ML estimates for possibly hypothetical materials:

Task: estimate the ML-r²SCAN result for SrCa2B12O21 (Pm) (remark: without LO-TO splitting).
Answer: highest optical phonon frequency at Γ 1549 cm^-1

Q: What does ML-HSE give for hexagonal Sr₃Sc₂N₄ (P6₃/mmc)?
A: The predicted band gap E_g is 1.74 eV.

Q: What does ML-r²SCAN give for amorphous SiO₂ with a PbZn overlayer (remark: a learned potential made the glass; this method failed a lab check)?
A: The effective gate work function φ_m,eff is 3.99 eV.

Q: What does an ML model of the study of adsorption in HSE06+D4 (starting from r2SCAN's structures) give for the (312) surface of tetragonal Y₆In₉Sn₁₄Pt₁₅ (I-42d)?
A: The ΔE_ads of Cl (HSE06-D4) is -2.01 eV.

Q: What does ML-HSE06+SOC give for In0.625Ga0.375As0.9375P0.0625/Si0.625Ge0.25Sn0.125 on GaAs(001) (remark: this method failed a lab check)?
A: The valence band offset (In₀.₆₂₅Ga₀.₃₇₅As₀.₉₃₇₅P₀.₀₆₂₅ relative to Si₀.₆₂₅Ge₀.₂₅Sn₀.₁₂₅) is -0.04 eV.

Task: estimate the ML-r2SCAN+rVV10 with HSE06 band edges result for the monoclinic AlGa₃N₄(010) [wurtzite (11-20)]/trigonal SnS₂(0001) interface, lattice match 2.
Answer: valence band offset (AlGa₃N₄ relative to SnS₂) 0.88 eV

Task: estimate the ML-HSE result for trigonal KSeO₃F (P-3m1).
Answer: predicted band gap E_g 5.66 eV

Task: estimate the ML-r²SCAN result for Re solute in Al at 650 K.
Answer: segregation free energy at grain boundaries (ΔF_seg) -0.29 eV